Surrogate-model predictions.

With ML-r²SCAN+rVV10, we obtain for cubic LaB₆ (111) on a rhombohedral LiCoO₂ (0001) substrate (remark: this method failed a lab check) a work of separation (WoS) of 0.76 J/m^2.
With ML-r²SCAN+rVV10, we obtain for CaCu5-type YCo₅ (11-21) on an orthorhombic PdS₂ (001) substrate (remark: this method failed a lab check) a work of separation (WoS) of 2.38 J/m^2.
With ML-r²SCAN+rVV10, we obtain for orthorhombic Pd₃Te₂ (021) on a λ-NdBO₃ (011) substrate (remark: this method failed a lab check) a work of separation (WoS) of 0.70 J/m^2.
Calculations on cubic Li₂S (110) on a hexagonal CaAgP (10-10) substrate with ML-r²SCAN+rVV10 (remark: this method failed a lab check) yield a work of separation (WoS) of 1.01 J/m^2.
With ML-r²SCAN+rVV10, we obtain for hexagonal MoS₂ (0001) on a tetragonal Ba₂ZrO₄ (110) substrate (remark: this method failed a lab check) a work of separation (WoS) of 0.37 J/m^2.
Calculations on monoclinic ZrTe₃ (001) on a L10 MnPt (101) substrate with ML-r²SCAN+rVV10 (remark: this method failed a lab check) yield a work of separation (WoS) of 1.25 J/m^2.
With ML-r²SCAN+rVV10, we obtain for cubic Laves phase YPt₂ (100) on a cubic MnS (100) substrate (remark: this method failed a lab check) a work of separation (WoS) of 1.67 J/m^2.
Calculations on I4/mmm Ba4Sb2O(001) on R-3m Ge4As2Te7(0001) with ML-r²SCAN+rVV10 (remark: this method failed a lab check) yield a work of separation (WoS) of 0.45 J/m^2.
With ML-r²SCAN+rVV10, we obtain for F-43m AlSb(110) on Pnma Pt2Ge3(100) (remark: this method failed a lab check) a work of separation (WoS) of 1.73 J/m^2.
Calculations on orthorhombic PdSe₂ (001) on a trigonal La₂O₂S (01-11) substrate with ML-r²SCAN+rVV10 (remark: this method failed a lab check) yield a work of separation (WoS) of 0.45 J/m^2.
Calculations on tetragonal Na₂HgO₂ (001) on a hexagonal WSe₂ (0001) substrate, coincidence cell 2 with ML-r²SCAN+rVV10 (remark: this method failed a lab check) yield a work of separation (WoS) of 0.31 J/m^2.
Calculations on tetragonal SrHBr (001) on a cubic ZrRu (110) substrate with ML-r²SCAN+rVV10 (remark: this method failed a lab check) yield a work of separation (WoS) of 0.84 J/m^2.
Calculations on monoclinic In₆S₇ (001) on a cubic NbC (100) substrate with ML-r²SCAN+rVV10 (remark: this method failed a lab check) yield a work of separation (WoS) of 0.76 J/m^2.
Calculations on Ibam Ba2ZnSb2(110) on F-43m BAs(110) with ML-r²SCAN+rVV10 (remark: this method failed a lab check) yield a work of separation (WoS) of 0.59 J/m^2.
Calculations on tetragonal LaCuOS (102) on an orthorhombic CsCuO (100) substrate with ML-r²SCAN+rVV10 (remark: this method failed a lab check) yield a work of separation (WoS) of 0.76 J/m^2.
With ML-r²SCAN+rVV10, we obtain for tetragonal TaO₂ (100) on a rhombohedral Ca₂PI (0001) substrate (remark: this method failed a lab check) a work of separation (WoS) of 0.31 J/m^2.
With ML-r²SCAN+rVV10, we obtain for fcc Au (111) on a chalcopyrite MgGeP₂ (110) substrate (remark: this method failed a lab check) a work of separation (WoS) of 1.44 J/m^2.
With ML-r²SCAN+rVV10, we obtain for cubic AuZn (100) on a tetragonal Sr₃Ti₂O₇ (001) substrate (remark: this method failed a lab check) a work of separation (WoS) of 1.22 J/m^2.
Calculations on C-type Gd₂O₃ (110) on a cubic Ir (111) substrate with ML-r²SCAN+rVV10 (remark: this method failed a lab check) yield a work of separation (WoS) of 1.70 J/m^2.
Calculations on cubic AlP (111)B on a hexagonal CaP (10-10) substrate with ML-r²SCAN+rVV10 (remark: this method failed a lab check) yield a work of separation (WoS) of 1.66 J/m^2.
Calculations on marcasite-type NiSb₂ (110) on a spinel Co₃O₄ (110) substrate with ML-r²SCAN+rVV10 (remark: this method failed a lab check) yield a work of separation (WoS) of 1.58 J/m^2.
With ML-r²SCAN+rVV10, we obtain for TiO₂ (110) (P4₂/mnm) on a trigonal HfSe₂ (0001) substrate (remark: this method failed a lab check) a work of separation (WoS) of 0.28 J/m^2.
Calculations on bcc Na (111) on a monoclinic ZrSe₃ (001) substrate with ML-r²SCAN+rVV10 (remark: this method failed a lab check) yield a work of separation (WoS) of 1.27 J/m^2.
Calculations on cubic ZrO₂ (110) on an orthorhombic ZnGeN₂ (010) substrate with ML-r²SCAN+rVV10 (remark: this method failed a lab check) yield a work of separation (WoS) of 1.70 J/m^2.
With ML-r²SCAN+rVV10, we obtain for P63/mmc WSe2(0001) on Fm-3m PbSe(100) (remark: this method failed a lab check) a work of separation (WoS) of 0.37 J/m^2.
With ML-r²SCAN+rVV10, we obtain for fcc Pt (111) on a rhombohedral NaErS₂ (10-14) substrate (remark: this method failed a lab check) a work of separation (WoS) of 1.58 J/m^2.
Calculations on F-43m BAs(110) on Pnma Sr2Sn(001) with ML-r²SCAN+rVV10 (remark: this method failed a lab check) yield a work of separation (WoS) of 1.16 J/m^2.
With ML-r²SCAN+rVV10, we obtain for tetragonal ZrAl₃ (001) on a hexagonal Si₃N₄ (10-10) substrate (remark: this method failed a lab check) a work of separation (WoS) of 2.74 J/m^2.
With ML-r²SCAN+rVV10, we obtain for tetragonal Ta₂B (101) on a cubic Xe (110) substrate (remark: this method failed a lab check) a work of separation (WoS) of 0.30 J/m^2.
Calculations on Fm-3m NaCl(100) on I-42m Cu2HgSiTe4(001) with ML-r²SCAN+rVV10 (remark: this method failed a lab check) yield a work of separation (WoS) of 0.28 J/m^2.
Calculations on fcc Co (100) on a tetragonal PbTiO₃ (100) substrate with ML-r²SCAN+rVV10 (remark: this method failed a lab check) yield a work of separation (WoS) of 1.84 J/m^2.
With ML-r²SCAN+rVV10, we obtain for orthorhombic Au₂O₃ (010) on a trigonal BaMg₂P₂ (10-11) substrate (remark: this method failed a lab check) a work of separation (WoS) of 2.84 J/m^2.